Machine-learning estimates, not calculations

formula	symmetry	system	functional	remark	result
beta-silicon nitride	-	nearest-neighbor K<sub>i</sub>–Li<sub>Si</sub> pair	ML-HSE06	shallow levels aren't counted	(-1/-2) CTL above the VBM 1.82 eV
h-boron nitride	P6<sub>3</sub>/mmc	nearest-neighbor F<sub>N</sub>–Cl<sub>N</sub> pair	ML-HSE06	-	pair binding energy (energy cost of separating the pair) for neutral pair from neutral constituents 2.02 eV
sapphire (alumina)	-	nearest-neighbor Cu<sub>i</sub>–Ag<sub>Al</sub> pair	surrogate HSE06	shallow levels aren't counted	(+2/+1) CTL above the VBM 0.8 eV
wurtzite aluminum nitride	-	nearest-neighbor In<sub>Al</sub>–Ge<sub>Al</sub> pair	ML-predicted HSE06	-	pair binding energy (energy cost of separating the pair) for (Ge<sub>Al</sub>–In<sub>Al</sub>) (q = -1) formed from Ge<sub>Al</sub> (q = -1) + In<sub>Al</sub> (q = 0) 0.17 eV